This document contains no calculations or measurements, only machine-learned estimates of what each named method would give. Some random noise has been added.

We consider a complex of an interstitial B atom and substitutional S on the As site at nearest-neighbour separation in zinc-blende GaAs (remark: all defects neutral), for which the ML-predicted HSE06 pairwise binding energy is 1.3 eV.
If ML-predicted HSE06 is used for the Nb-on-Zn substitution and Sb at a site normally held by O in adjacent positions in the wurtzite ZnO lattice, the resulting binding energy (drop in energy from two distant neutral defects to one neutral pair) is 1.8 eV.
What does ML-predicted HSE06 give for the binding energy (energy released when two neutral defects form a neutral pair) of a defect pair in bixbyite Y2O3 with a single Sc interstitial next to an extra W atom between lattice sites? -0.1 eV.
With ML-predicted HSE06, the association energy (energy released on pairing, with all species neutral) for the 1NN complex of one Ba atom in place of a host Si atom with Co substituting for Si in 4H-SiC is about 0.94 eV.
For one C atom in place of a host O atom adjacent to a single Zn interstitial in Al2O3 (R-3c), the pairing energy (isolated neutral defects minus neutral pair, positive if bound) at the ML-predicted HSE06 level of theory is 5.7 eV.
Method: ML-predicted HSE06; property: pair stabilization energy (energy saved by combining two neutral defects into a neutral complex); structure: the nearest-neighbour pair of interstitial Pd and As substituting for O in Al2O3 (C2/m); value: about 4.3 eV.
ML-predicted HSE06 puts the binding energy for a vacancy left by a missing Ti atom and Mo at a site normally held by Ti on neighbouring sites in anatase TiO2 (remark: all defects neutral) at about 3.10 eV.
With the ML-predicted HSE06 functional, the neutral complex binding energy for Y on the Sc sublattice paired with Co substituting for Sc at nearest-neighbour distance in Sc2O3 works out to 0.5 eV.
